ML-r²SCAN predicts that the (110) surface of Nb7Sr6N3 (Cmmm) has a surface energy per unit area of 0.71 J/m².
ML-r2SCAN+U+rVV10 predicts that a (010)-oriented O4SeZn surface (Cmcm) has a surface energy per unit area of 0.63 J/m².
ML-r2SCAN+rVV10 predicts that a (10-1)-oriented BeRb4SeTe2 surface (P2/m) has a surface energy per unit area of 0.23 J/m².
ML-r²SCAN gives the (111) surface of Zr2PdGe2 (C2/m) a surface energy per unit area of 1.60 J/m².
ML-r²SCAN predicts that the (011) surface of Ca2HfMoO6 (P21/c) has a surface energy per unit area of 1.42 J/m².
ML-r²SCAN predicts that a (101)-oriented Ge3O16Zr5 surface (P-4) has a surface energy per unit area of 1.48 J/m².
ML-r²SCAN predicts that a (001)-oriented C5ScTi5 surface (C2/m) has a surface energy per unit area of 2.20 J/m².
ML-r²SCAN gives a (001)-oriented GeRh3 surface (Cmcm) a surface energy per unit area of 1.96 J/m².